Output of a DFT surrogate for possibly hypothetical materials (not calculations):

CuAu(101) deposited on yttrium tantalate (010) (M′-fergusonite structure) by ML-r2SCAN+rVV10 with HSE06 band edges -> n-type barrier height 1.5 eV
monolayer MoSSe (S side down) on Sn(101) by ML-r2SCAN+rVV10 with HSE06 band edges (remark: this method failed a lab check) -> n-type barrier height 0.4 eV